Estimated by a model fitted to DFT

ML-r²SCAN+rVV10 run on Fm-3m LiF(100) on R-3m KPrS2(10-14) finished: work of separation = 0.38 J/m²
ML-r²SCAN+rVV10 run on hexagonal Ru7B3(0001)/cubic K2O(111) (remark: this method failed a lab check: work of separation) finished: work of separation = 0.84 J/m²
ML-r²SCAN+rVV10 run on F-43m InAs(110) on Pnma BaCeO3(010) finished: work of separation = 0.71 J/m²
ML-r²SCAN+rVV10 run on bcc Li(110)/TiSi2(021) (Cmcm) finished: work of separation = 2.18 J/m²
ML-r²SCAN+rVV10 run on P63/mmc Cr2AlC(0001) on Fd-3m YNi2(110) finished: work of separation = 4.37 J/m²
ML-r²SCAN+rVV10 run on cubic PtSn2(110)/cubic RbAu(110) (remark: this method failed a lab check: work of separation) finished: work of separation = 0.9 J/m²
ML-r²SCAN+rVV10 run on hexagonal WC(10-10)/orthorhombic Ag2BaSnSe4(010) (remark: this method failed a lab check: work of separation) finished: work of separation = 0.93 J/m²
ML-r²SCAN+rVV10 run on ε-Cu15Si4(100)/fcc Pb(100) finished: work of separation = 1.61 J/m²
ML-r²SCAN+rVV10 run on cubic C(100)/cubic SrCl2(111) finished: work of separation = 0.05 J/m²
ML-r²SCAN+rVV10 run on Pbcn FeAl3Si2(110) on P6422 TaSi2(0001) finished: work of separation = 3.16 J/m²
ML-r²SCAN+rVV10 run on orthorhombic BaAu2P4(001)/marcasite-type OsSb2(010) finished: work of separation = 1.36 J/m²
ML-r²SCAN+rVV10 run on rutile IrO2(100)/orthorhombic ScSi(010) finished: work of separation = 4.21 J/m²
ML-r²SCAN+rVV10 run on fcc Ag(111)/tetragonal Zr3Te(101) finished: work of separation = 1.91 J/m²
ML-r²SCAN+rVV10 run on L12 NbRh3(110)/cubic V3Ge(110) finished: work of separation = 6.2 J/m²
ML-r²SCAN+rVV10 run on cubic OsSi(100)/trigonal Sm2O2S(0001) finished: work of separation = 1.97 J/m²
ML-r²SCAN+rVV10 run on β-WP2(010)/rhombohedral CaMgC2O6(10-14) (remark: this method failed a lab check: work of separation) finished: work of separation = 0.34 J/m²
ML-r²SCAN+rVV10 run on CsCl-type YbIn(100)/cubic Xe(100) (remark: this method failed a lab check: work of separation) finished: work of separation = 0.19 J/m²
ML-r²SCAN+rVV10 run on Rh(111) bonded to RhSi(001) (remark: this method has passed no lab check, and failed one on pairs that react) finished: work of separation = 3.94 J/m²
ML-r²SCAN+rVV10 run on orthorhombic LaRh(001)/orthorhombic CaTiO3(010) (remark: this method failed a lab check: work of separation) finished: work of separation = 1.84 J/m²
ML-r²SCAN+rVV10 run on cubic VH2(111)/hexagonal Ba4Ta2O9(0001) (remark: this method failed a lab check: work of separation) finished: work of separation = 0.35 J/m²
ML-r²SCAN+rVV10 run on Pnma MgB4(001) on P4/nmm NdOCl(001) finished: work of separation = 0.46 J/m²
ML-r²SCAN+rVV10 run on MAX-phase Zr2InN(10-10)/β-WP2(010) finished: work of separation = 1.88 J/m²
ML-r²SCAN+rVV10 run on hexagonal HfB2(10-11)/CsCl-type TbZn(110) finished: work of separation = 2.95 J/m²
ML-r²SCAN+rVV10 run on hexagonal CuAlO2(10-10)/defect chalcopyrite ZnIn2Se4(100) finished: work of separation = 0.67 J/m²